Learned estimates of DFT results

When the (113) surface of Ti3Ir2CuGa2Al (Amm2) is calculated with ML-r2SCAN, the surface energy is 2.05 J/m².
We ran ML-r2SCAN+rVV10 on bilayer ScCl3 (remark: this method failed a lab check) and found that its work of separation is 0.162 J/m².
We ran ML-r2SCAN on Ti4CuSi4 (C2/m) and found that its bulk modulus is 156 GPa.
When Zn(0001) on K-ended KMgF3(001) (cubic perovskite structure) is calculated with ML-r2SCAN+rVV10 with HSE06 band edges, the electron barrier is 4.86 eV.
When Sn0.53In0.38Al0.09O1.77 glass is calculated with ML-r2SCAN+rVV10 (remark: a learned potential made the glass), the formation energy is -1.88 eV/atom.
When GdRhSi (Pnma) is calculated with ML-r2SCAN, the predicted band gap is 0.00 eV.
When the (100) surface of Zn3Si3Ni4Bi2O17 (P1) (from the bulk band edges) is calculated with ML-HSE06, the ionization potential is 6.53 eV.
When Ni5P2Ir2Pd5 (I4mm) is calculated with ML-PBEsol, the energy of formation is -0.24 eV per atom.